# Estimates from a network trained on simulations (not first-principles results)

Rh8Sn3Al9Ba2 in I-42m by ML-r²SCAN => predicted band gap 0.00 eV
amorphous As60Y31Sc9 oxynitride with 35% N by ML-r²SCAN (remark: a learned potential made the glass) => formation energy -2.03 eV/atom
Bi2Y3As in P-3m1 by ML-HSE => predicted band gap 0.00 eV
samarium disulfide in C2/m, (310) facet, from the bulk band edges by ML-r²SCAN+rVV10 (remark: 4f levels left out) => ionization potential 5.49 eV
IrBaSb3 in Pbcm, (011) facet by ML-r²SCAN => work function 3.67 eV
ordered MgTe0.2Se0.6S0.2 in P212121, Se vacancy (V_Se), under the most favorable growth conditions for the defect by ML-r²SCAN+rVV10 with HSE06 band edges (remark: further charges may be stable) => formation energy with Fermi level in mid gap 1.44 eV
Be2AgRh in Fm-3m, (110) facet by ML-GGA-PBEsol => work function 4.93 eV
sodium iodide in I4/mmm by ML-HSE06+D3 => predicted band gap 4.55 eV